Estimates, from a fitted model

For each compound: ML-estimated fundamental gap [eV]; ML-estimated incompressibility [GPa]; ML-estimated dielectric constant; ML-estimated enthalpy of formation [eV/atom]; ML-estimated volume per atom [Å³]
Cs4CoSb2Cl11.92I0.08: 2.3, 15.5, 7.8, -1.60, 31.2
Ba5Sn2P6: 0.9, 41.6, 16.9, -1.01, 30.7
BaMgGeSe4: 2.5, 30.2, 10.3, -1.28, 28.8
In2CCl2: 2.2, 26.3, 14.6, -0.51, 23.6
CaSe2: 2.0, 51, 11.3, -1.49, 25.4
Cs2RbBiCl6: 3.3, 15.4, 9.7, -1.79, 35.9
Ge0.85Si0.15O2: 5.3, 60, 7.0, -2.13, 12.80
Pr0.8Rh1.2O3: 1.5, 180, 14.2, -2.15, 12.25
Ge0.26Si0.74O2: 7.3, 44.3, 5.1, -2.85, 12.77
Se0.02P0.98: 1.1, 22.1, 11.1, -0.03, 21.3
CsLiS: 3.7, 23.0, 8.7, -1.42, 26.5
Yb1.8Tm0.2CdS4: 2.4, 72, 12.4, -1.75, 24.3
Sn2H6Se: 3.4, 9.2, 8.6, 0.07, 16.97
SnHg2S4: 1.9, 38.3, 19.1, -0.36, 24.1
RbSn0.6Pb0.4I3: 1.4, 14.0, 23.4, -1.00, 44.5
AgLaSiV0.06S3.94: 2.6, 53, 12.9, -1.34, 22.2
Ga2S2Se: 2.8, 41.9, 8.7, -0.95, 23.2
BaMn5O8: 1.3, 140, 15.4, -2.23, 11.21
Y4Fe2O9: 2.5, 149, 14.7, -3.21, 13.40
FeHgSeO: 1.2, 52, 18.0, -0.70, 19.56
Ni3Bi5Mo2Cl3O15: 2.4, 60, 16.6, -1.48, 15.46
Y3W(BrO2)3: 3.3, 81, 15.2, -2.98, 16.29
Ho2H16Se2.3S0.7O20: 5.6, 35.9, 6.5, -1.43, 10.40
Al0.06B0.94N: 5.8, 220, 6.6, -1.31, 8.19
YCr2BiO9: 2.0, 84, 19.5, -2.11, 13.89
Li2.1As0.04Se0.96: 3.3, 33.6, 8.4, -1.41, 17.92
La2VCdO6: 1.2, 142, 23.8, -2.98, 13.30
Na2B7.52Si0.48O13: 6.2, 46.9, 5.4, -2.67, 10.67
K2AgBi0.43Sb0.57Br6: 2.2, 20.7, 13.8, -1.16, 33.8
Na2In2SiSe6: 2.6, 23.0, 9.2, -0.86, 27.9
Al0.0005Si0.046Sn0.0085Ge0.945: 0.71, 73, 16.1, -0.01, 22.7
CdSe0.55S0.45: 2.0, 56, 9.2, -0.75, 26.7